monoclinic Au$_{3}$La$_{3}$Si (space group C2/m); ML-r²SCAN; max. plasma freq. 2.87 eV
V6NiZr5 (space group Immm); ML-r²SCAN; max. plasma freq. 2.45 eV
rhombohedral Ir$_{2}$Sc$_{4}$SO$_{4}$ (space group R$\bar{3}$c); ML-r²SCAN; max. plasma freq. 3.56 eV
tetragonal InPd$_{9}$Sb$_{2}$ (space group P4/mmm); ML-r²SCAN; max. plasma freq. 3.11 eV
orthorhombic Ni$_{2}$As$_{10}$Ir$_{3}$Pd$_{3}$Pt$_{2}$ (space group Imm2); ML-r²SCAN; max. plasma freq. 3.42 eV
orthorhombic Cu$_{2}$BeScP$_{3}$ (space group Fddd); ML-r²SCAN; max. plasma freq. 2.51 eV
monoclinic Sc$_{6}$GeTe$_{5}$ (space group C2/m); ML-r²SCAN; max. plasma freq. 3.28 eV
monoclinic CuY$_{4}$SbSe$_{2}$ (space group P2/m); ML-r2SCAN+rVV10; max. plasma freq. 2.90 eV
orthorhombic Al$_{3}$Au$_{13}$ (space group Amm2); ML-r²SCAN; max. plasma freq. 6.41 eV
rhombohedral YZr$_{2}$Ca (space group R$\bar{3}$m); ML-r²SCAN; max. plasma freq. 3.14 eV
triclinic V$_{3}$Mn$_{4}$TiSi$_{2}$Ge (space group P$\bar{1}$); ML-r²SCAN; max. plasma freq. 2.27 eV
La2YHfAs4 (space group P2/m); ML-r²SCAN; max. plasma freq. 3.80 eV